All values below are estimates from a machine-learned model of what the named method would give, not calculations or measurements. Some random noise has been added.

ML-predicted r2SCAN+rVV10 | Sc2O3(110) (bixbyite structure) coated with Mg(0001), with 5.1e14 atoms/cm² of C at the boundary (remark: this method failed a lab check: a work of adhesion's change between two substrates) | relaxed interfacial work of separation | 0.7 J/m²
Applied to the In-on-Al substitution paired with the Ni interstitial at nearest-neighbour distance in rhombohedral LaAlO3, ML-predicted HSE06 gives the neutral-state binding energy as about 0.79 eV.
For a pair of adjacent defects in silicon comprising substitutional Mg and substitutional Au, the binding energy (cost of moving the two defects far apart, all species neutral) expected from ML-predicted HSE06 is about 1.4 eV.
According to ML-predicted HSE06, the capture energy (drop in energy on adding one neutral interstitial to the neutral cluster) for the defect in silicon made by adding the Hf interstitial to a cluster of four Ga substituted next to a vacancy equals 2.0 eV.
We consider the first-neighbour pair formed by Fe on the Sr sublattice and substitutional Ag on the Sr site in SrTiO3, for which the ML-predicted HSE06 defect-pair binding energy (all species neutral, positive for attraction) is about 2.55 eV.
ML-predicted HSE06 predicts the neutral binding energy (referenced to the two isolated neutral defects, positive if pairing is favoured) for the nearest-neighbour pair of an interstitial B atom and a single W interstitial in SiC (P63mc) to be 2.3 eV.
Applied to interstitial Fe where LaGe (relaxed from COD 7222537) meets SiGe(001) (remark: an idealized interface), ML-predicted r2SCAN gives the dopant segregation energy (positive if the dopant prefers the semiconductor interior to every interface site) as -1.3 eV.
System: Nb3In on Si(111) with one Ag atom in an interstitial position at the interface (remark: an idealized interface); functional: ML-predicted r2SCAN; interfacial segregation energy: -2.2 eV.
Estimated neutral binding energy (referenced to the two isolated neutral defects, positive if pairing is favoured) for HfZrO4 (Pc) with the Sb_O substitutional defect sitting right next to the F_O substitutional defect (ML-predicted HSE06): about 2.1 eV.
This section concerns substitutional Zn on the Si site adjacent to substitutional In in Si (Fd-3m), whose neutral-pair binding energy (positive when the pair is more stable than its separate neutral parts) in ML-predicted HSE06 is 1.0 eV.
For the energy of segregation (dopant at the optimal interface site minus dopant in the semiconductor) of an interstitial vanadium atom at the Ge(001) face beneath a layer of Pt (remark: an idealized interface), ML-predicted r2SCAN yields -2.5 eV.
Question: For As substituting for Si at the interface between amorphous Y0.8Sr0.2O1.4 and Si(001) (remark: an idealized interface; a learned potential made the glass), what is the segregation energy (best interface site versus semiconductor bulk, negative values favour pile-up) in ML-predicted r2SCAN? Answer: -0.6 eV.
In this work, the dopant segregation energy for a single Ru interstitial at the junction of Er5Si3 (Mn5Si3 type) and Si(111) (remark: an idealized interface) at the ML-predicted r2SCAN level is -2.5 eV.
Density functional theory with ML-predicted HSE06 puts the neutral complex binding energy for Sb substituting for C next to the P_C substitutional defect in 4H-SiC at about 0.6 eV.
In this work, the interfacial segregation energy (energy at the preferred interface site, taking the semiconductor interior as zero) for the IrSi/SiGe(110) interface with the Ag_i defect (remark: an idealized interface) at the ML-predicted r2SCAN level is -2.4 eV.
